Surrogate-model predictions

I4/mcm Pt3Ge(101) on P63/mmc MoSe2(0001)
functional: estimated r2SCAN+rVV10
remark: this method failed a lab check: work of separation
interface separation energy: 1.1 J/m2

Li(110)/Nb3S4(10-10) junction
functional: estimated r2SCAN+rVV10
interface separation energy: 2.05 J/m2

VH2(111)/Cr(111) junction
functional: estimated r2SCAN+rVV10
interface separation energy: 3.24 J/m2

Ni3Sn4(001)/hexagonal NbN(10-12) junction
functional: estimated r2SCAN+rVV10
interface separation energy: 3.47 J/m2

BaSnO3(100)/Ge4As2Te7(0001) junction
functional: estimated r2SCAN+rVV10
interface separation energy: 0.51 J/m2

Al(100)/ScPO4(110) junction
functional: estimated r2SCAN+rVV10
remark: this method failed a lab check: work of separation
interface separation energy: 0.55 J/m2

PbCl2(001)/BaF2(111) junction
functional: estimated r2SCAN+rVV10
interface separation energy: 0.49 J/m2

Tb(0001)/cubic GaN(111)A junction
functional: estimated r2SCAN+rVV10
remark: this method failed a lab check: work of separation
interface separation energy: 3.95 J/m2

Bi(0001)/TiB2(0001) junction
functional: estimated r2SCAN+rVV10
interface separation energy: 2.2 J/m2

GaS(0001)/GaAsO4(0001) junction
functional: estimated r2SCAN+rVV10
interface separation energy: 0.34 J/m2

ZrH2(101)/CuAl(001) junction
functional: estimated r2SCAN+rVV10
interface separation energy: 2.23 J/m2

Fd-3m LiZn(110) on Fd-3m Si(110)
functional: estimated r2SCAN+rVV10
remark: this method failed a lab check: work of separation
interface separation energy: 2.16 J/m2